{"compound": "monoclinic SnGe7Si16S48", "space_group": "C2", "method": "ML-r2SCAN+rVV10", "bulk modulus [GPa]": 26.0}
{"compound": "trigonal Ru2Ir3Zn", "space_group": "P3_1", "method": "ML-DFT (r2SCAN)", "bulk modulus [GPa]": 309}
{"compound": "tetragonal Mg2Zr2Ag", "space_group": "I4/mmm", "method": "ML-DFT (r2SCAN)", "bulk modulus [GPa]": 70}
{"compound": "Ti5Si3", "space_group": "I4/mcm", "method": "ML-DFT (r2SCAN)", "bulk modulus [GPa]": 148}